Machine-learning estimates for real and hypothetical materials (not simulated directly).

compound & space group & theory & vibrational free energy (1000 K) [meV/atom] \\
\hline
triclinic RaAu2GeSe3S & P1 & ML-r2SCAN+rVV10 & -499 \\
triclinic CaLa6O4(PO4)4 & P-1 & ML-r2SCAN & -207 \\